CsAuSnSe3 (P21/c)
functional: ML-r2SCAN+rVV10
bulk modulus K: 16.0 GPa